Calculated results with some random noise added

At the approximate HSE06 level, the Mg_Si-Si_N pair in β-Si3N4 shows an energy released by the reaction Mg_Si(0) + Si_N(+1) → Mg_Si–Si_N(+1) of 5.29 eV. According to approximate HSE06, one O atom in place of a host C atom directly beside O at a site normally held by C in β-SiC has an equilibrium binding energy at mid-gap of -0.75 eV. At the approximate HSE06 level, the Ge-on-Zr substitution and an interstitial O atom side by side in monoclinic ZrO2 shows a binding energy of the complex formed via Ge_Zr(0) + O_i(+2) → Ge_Zr–O_i(+2) of 0.64 eV. According to approximate HSE06, Si occupying one Al site and Zr substituting for Al side by side in α-Al2O3 (remark: some electrons of Si_Al–Zr_Al(-4) may be the host's own; some electrons of Si_Al(-3) may be the host's own) has a stabilization energy of the pair in Si_Al(-3) + Zr_Al(-1) → Si_Al–Zr_Al(-4) of 1.74 eV.